crystalline ScZrN₂ on top of ZrO₂ / ML-r²SCAN (remark: a learned potential made the glass; this method failed a lab check) / effective work function: 3.5 eV
OsTi on amorphous HfO2 / ML-r²SCAN (remark: a learned potential made the glass; this method failed a lab check) / effective work function: 3.8 eV
crystalline NbMoC2 on amorphous ZrO2 / ML-r²SCAN (remark: a learned potential made the glass; this method failed a lab check) / effective work function: 4.2 eV
crystalline OsC on top of ZrO₂ / ML-r²SCAN (remark: a learned potential made the glass; this method failed a lab check) / effective work function: 4.5 eV
ReY on top of ZrO₂ / ML-r²SCAN (remark: a learned potential made the glass; this method failed a lab check) / effective work function: 3.5 eV
Pd3Co on amorphous SiO2 / ML-r²SCAN (remark: a learned potential made the glass; this method failed a lab check) / effective work function: 4.7 eV
Rh₃Pd on top of HfSiO₄, with 4.5 interfacial O atoms per nm² / ML-r²SCAN (remark: a learned potential made the glass; this method failed a lab check) / effective work function: 5.8 eV
AlCa on top of HfSiO₄ / ML-r²SCAN (remark: a learned potential made the glass; this method failed a lab check) / effective work function: 3.6 eV
crystalline Re3MgN4 on amorphous ZrO2 with 7 O/nm² between them / ML-r²SCAN (remark: a learned potential made the glass; this method failed a lab check) / effective work function: 4.9 eV
PtZr on top of HfO₂, with 7 interfacial O atoms per nm² / ML-r²SCAN (remark: a learned potential made the glass; this method failed a lab check) / effective work function: 4.0 eV
crystalline Y₃Nb on top of Al₂O₃ / ML-r²SCAN (remark: a learned potential made the glass; this method failed a lab check) / effective work function: 3.3 eV
Be3Mo on amorphous Al2O3 / ML-r²SCAN (remark: a learned potential made the glass; this method failed a lab check) / effective work function: 3.8 eV
largely disordered Al₃Y on top of Al₂O₃ / ML-r²SCAN (remark: a learned potential made the glass; this method failed a lab check) / effective work function: 3.5 eV
Bi3Tl on amorphous ZrO2 / ML-r²SCAN (remark: a learned potential made the glass; this method failed a lab check) / effective work function: 4.2 eV
Mn₃W on top of Al₂O₃ / ML-r²SCAN (remark: a learned potential made the glass; this method failed a lab check) / effective work function: 4.1 eV
Y3Ni on amorphous ZrO2 / ML-r²SCAN (remark: a learned potential made the glass; this method failed a lab check) / effective work function: 3.6 eV